Estimated by a model fitted to DFT

crystal & system & theory & remark & result \\
\hline
rutile GeO2 & nearest-neighbor pair of W at a Ge site and a W_Ge substitution & surrogate HSE06 & shallow levels aren't counted & +4/+3 thermodynamic level below the CBM 1.92 eV \\
3C-SiC & Al on C's site next to O on C's site & estimated HSE06 & shallow levels aren't counted & distance of the +3/+2 level below the conduction band 2.15 eV \\